| compound | functional | remark | estimated Tauc gap [eV] |
|---|---|---|---|
| a-Hf₀.₆₆Ti₀.₂₂Mg₀.₁₂O₁.₈₈ | ML-r2SCAN with HSE06's shift | a learned potential made the glass; this method failed a lab check | 4.4 |
| a-In₁₃Sb₁₃Te₇₄ | ML-r2SCAN with HSE06's shift | a learned potential made the glass; this method failed a lab check | 0.6 |
| a-Nb₀.₅₂Si₀.₄₈OxNy (N/(N+O) = 0.31) | ML-r2SCAN with HSE06's shift | a learned potential made the glass; this method failed a lab check | 3.4 |
| As₉Sb₅Ta₈₆ amorphous alloy | ML-r2SCAN with HSE06's shift | a learned potential made the glass; this method failed a lab check | 2.8 |
| amorphous Si67Fe14P14Al5 oxynitride with 46% N | ML-r2SCAN with HSE06's shift | a learned potential made the glass; this method failed a lab check | 4.1 |
| a-Hf₀.₆₆Al₀.₁₄Zr₀.₁₄Ti₀.₀₆O₁.₉₃ | ML-r2SCAN with HSE06's shift | a learned potential made the glass; this method failed a lab check | 4.6 |
| a-Al₀.₅Sc₀.₂₇Hf₀.₂₃O₁.₆₁₅ | ML-r2SCAN with HSE06's shift | a learned potential made the glass; this method failed a lab check | 5.8 |
| a-La₀.₆₃Nb₀.₂₄Hf₀.₁₃O₁.₈₀₅ | ML-r2SCAN with HSE06's shift | a learned potential made the glass; this method failed a lab check | 4.7 |